Please note that all values here are machine-learned estimates of the indicated method's results, not actual calculations or measurements. Some random noise has been added.

Note on a Pt_Hf-Co_Hf pair in tetragonal hafnium orthosilicate (HfSiO4) (I41/amd): pairing energy (> 0 is attractive) for neutral pair from neutral constituents with estimated HSE06 is 1.62 eV.
With exchange and correlation described by estimated HSE06, the pair binding energy for neutral defects (> 0 is attractive) for the Mo_i–Cl_O center in anatase TiO2 is -0.7 eV.
Estimated binding energy E_b for neutral pair from neutral constituents (positive = bound) for the As-Pt pair (As_O–Pt_i) in α-SnO (estimated HSE06): about 1.0 eV.
In the case of a silicon substitutional on tellurium next to an interstitial scandium atom in cubic ZnTe, the binding energy (positive if they attract) (between neutral defects) from estimated HSE06 is 2.8 eV.
For the binding energy (neutral pair relative to its separate neutral parts, positive if bound) for an extra Au atom on the monolayer with a single Mo adatom as its nearest neighbour in WS2 monolayer, the estimated HSE06 value is about 2.4 eV.
Here the binding energy (positive if they attract) (between neutral defects) for a complex of zinc in an interstitial position and a palladium-for-cadmium substitution in zinc-blende CdTe (F-43m) is given by estimated HSE06 as 2.28 eV.
If estimated HSE06 is used for an antimony–oxygen defect pair (Sb_{Zn}–O_{i}) in zinc-blende ZnS (F-43m, No. 216), the resulting binding energy (neutral pair from neutral constituents, isolated defects minus complex) is 3.5 eV.
[estimated HSE06] The binding energy (positive if they attract) (between neutral defects) for the complex formed by interstitial Al and substitutional Sb on the In site in zinc-blende InP (#216) is about 1.0 eV.
Density functional theory with estimated HSE06 puts the defect-defect binding energy for P substituting for W as a nearest neighbour of Ni on the W sublattice in WS2 monolayer (remark: all defects neutral) at 1.73 eV.
According to estimated HSE06, the pairing energy (> 0 is attractive) for neutral pair from neutral constituents for a vacancy of O next to Pt on Mg's site in MgO (Fm-3m) equals 3.6 eV.
According to estimated HSE06, the association energy (neutral defects, positive means attraction) for the Ga–Fe complex (Ga_In–Feᵢ) in bixbyite indium oxide (Ia-3) equals 0.54 eV.
Note that the estimated HSE06 binding energy (positive if they attract) (between neutral defects) for copper at the calcium position neighboring vanadium at the calcium position in fluorite calcium fluoride is 6.04 eV.
